| compound | space group | system | functional | remark | result |
|---|---|---|---|---|---|
| monoclinic Co2Pd4PtAu4 | C2/m | - | ML-r2SCAN | - | shear modulus 46.7 GPa |
| crystalline Zr3NbN4 gate electrode on a-HfO2, with 2 O/nm² at the interface | - | - | ML-r2SCAN | a learned potential made the glass | unrelaxed work of separation 4.05 J/m² |
| tetragonal W2AlMg3(100) surface | P4mm | - | ML-r2SCAN | - | surface energy 1.43 J/m2 |
| tetragonal Y3GeTe2 | I4/mmm | Ge–Y antisite pair, charge: 0 | ML-r2SCAN | - | energy to exchange two nearby atoms 7.05 eV |
| trigonal TaNbCSe2 | P3m1 | - | ML-r2SCAN | - | energy of formation -0.90 eV/atom |
| Y2ScNiPd2Tl3 | Amm2 | - | ML-HSE06 | - | estimated band gap 0.00 eV |
| MnSi on amorphous SiO2 | - | - | ML-r2SCAN | a learned potential made the glass; this method failed a lab check | effective work function 4.41 eV |
| FeAgAl4 | I41/amd | - | ML-r2SCAN | - | energy of formation -0.08 eV/atom |
| hexagonal TbFe4B | P6/mmm | - | ML-r2SCAN | - | energy of formation -0.19 eV/atom |
| rhombohedral TlLuS2 | R-3m | native Tl interstitial | ML-r2SCAN+rVV10 with HSE06 band edges | further charges may be stable | transition level above valence band (+1/0) 1.39 eV |
| MnMoF6 | R-3 | - | ML-r2SCAN+U | - | energy of formation -2.84 eV/atom |
| triclinic Ca7Hg(O2)8 | P1 | neutral O-site vacancy, O-rich chemical potentials | ML-r2SCAN | - | defect formation energy 0.03 eV |
| trigonal Ti4Si7Ni7SnGeO32 | P3m1 | - | ML-r2SCAN+U | - | mean electron mass 13.8 m_e |
| orthorhombic PtLi(100) surface | Pmmn | - | ML-RPBE | - | adsorption energy of CO by RPBE -1.81 eV |
| Im-3m Na(110) on P63/mmc GaS(0001) | - | - | ML-r2SCAN+rVV10 with HSE06 band edges | this method failed a lab check | electron barrier 0.21 eV |
| AgAuSe | P1 | - | ML-r2SCAN | - | estimated band gap 0.29 eV |